CaSiO3 (P-1), F on O's site by ML-r²SCAN with HSE06 band edges (remark: further charges may be stable) => (0/1+) thermodynamic transition level above the valence band edge 5.14 eV
Tb3GaO6 (Cmc21, orthorhombic), C on the O site by ML-HSE06 (remark: further charges may be stable; 4f levels left out) => (0/1+) thermodynamic transition level above the valence band edge 2.90 eV
CaIn2O4 (Fd-3m, cubic), Pu on the Ca site by ML-HSE06 (remark: further charges may be stable) => (0/1+) thermodynamic transition level above the valence band edge 3.27 eV
Ba2B4Se13 (P21/c, monoclinic), Br on the Se site by ML-HSE06 (remark: further charges may be stable) => (0/1+) thermodynamic transition level above the valence band edge 0.83 eV
BiScS3 (P21/m, monoclinic), N on the S site by ML-HSE06 (remark: further charges may be stable) => (0/1+) thermodynamic transition level above the valence band edge 0.09 eV
Ba2TiO4 (P21/c), C on O's site by ML-r²SCAN with HSE06 band edges (remark: further charges may be stable) => (0/1+) thermodynamic transition level above the valence band edge 3.17 eV
SiO2 (P3221, trigonal), Cr on the Si site by ML-r²SCAN (remark: further charges may be stable) => (0/1+) thermodynamic transition level above the valence band edge 1.89 eV
C4H16Br6N2Sn (Pnnm), interstitial N by ML-DD-RSH-CAM (remark: further charges may be stable) => (0/1+) thermodynamic transition level above the valence band edge 2.35 eV
AgIn3P2Se2 (P-4m2), I on Se's site by ML-HSE06 (remark: further charges may be stable) => (0/1+) thermodynamic transition level above the valence band edge 0.93 eV
GeS2 (P21/c), Sb on Ge's site by ML-r²SCAN+rVV10 with HSE06 band edges (remark: further charges may be stable) => (0/1+) thermodynamic transition level above the valence band edge 1.70 eV
NH4CsF2 (Pnma, orthorhombic), Se on the F site by ML-HSE06 (remark: further charges may be stable) => (0/1+) thermodynamic transition level above the valence band edge 3.46 eV
(H3O)CdI2Cl (P-3m1, trigonal), O vacancy by ML-DD-RSH-CAM (remark: further charges may be stable) => (0/1+) thermodynamic transition level above the valence band edge 1.45 eV
La3As4IrSeO12 (I41/acd), Ni on La's site by ML-HSE06 (remark: further charges may be stable) => (0/1+) thermodynamic transition level above the valence band edge 0.01 eV
Cs3IO5 (Cmcm, orthorhombic), F on the O site by ML-HSE06 (remark: further charges may be stable) => (0/1+) thermodynamic transition level above the valence band edge 1.77 eV
BaSr2O3 (P-3m1, trigonal), La on the Ba site by ML-r²SCAN with HSE06 band edges (remark: further charges may be stable) => (0/1+) thermodynamic transition level above the valence band edge 4.10 eV
ScAl3In2As6 (P-1), As on In's site by ML-DD-RSH-CAM (remark: further charges may be stable) => (0/1+) thermodynamic transition level above the valence band edge 0.92 eV
Cs3Ga7Te8S2 (P-1, triclinic), H interstitial by ML-HSE06 (remark: further charges may be stable) => (0/1+) thermodynamic transition level above the valence band edge 1.18 eV
Li2Mg2(SeO4)3 (Pbcn, orthorhombic), O self-interstitial by ML-r²SCAN with HSE06 band edges (remark: further charges may be stable) => (0/1+) thermodynamic transition level above the valence band edge 1.94 eV
AgCd2GaSe4 (I-42m, tetragonal), Ho on the Cd site by ML-r²SCAN+rVV10 with HSE06 band edges (remark: further charges may be stable; 4f levels left out) => (0/1+) thermodynamic transition level above the valence band edge 1.43 eV
CuIn3P2Te2 (P-4m2), As on Te's site by ML-HSE06 (remark: further charges may be stable) => (0/1+) thermodynamic transition level above the valence band edge 0.01 eV
Ag2ZrS3 (C2/m, monoclinic), Ag self-interstitial by ML-r²SCAN+rVV10 with HSE06 band edges (remark: further charges may be stable) => (0/1+) thermodynamic transition level above the valence band edge 1.68 eV
SrMoO4 (I41/a, tetragonal), Cl on the O site by ML-HSE06 (remark: further charges may be stable) => (0/1+) thermodynamic transition level above the valence band edge 3.42 eV
ZnP2O4 (R-3, rhombohedral), F on the O site by ML-r²SCAN+rVV10 with HSE06 band edges (remark: further charges may be stable) => (0/1+) thermodynamic transition level above the valence band edge 2.91 eV
Sr2VN3 (Cmce, orthorhombic), N vacancy by ML-DD-RSH-CAM (remark: further charges may be stable) => (0/1+) thermodynamic transition level above the valence band edge 2.44 eV